{"compound": "amorphous Ge46S21Zn19Se14", "method": "ML-r2SCAN", "remark": "a learned potential made the glass", "static dielectric constant": 18.5}
{"compound": "Ta2O5-TiO2-Nb2O5 glass (30.5 mol% TiO2 and 7.6 mol% Nb2O5, balance Ta2O5)", "method": "ML-r2SCAN", "remark": "a learned potential made the glass", "static dielectric constant": 21.1}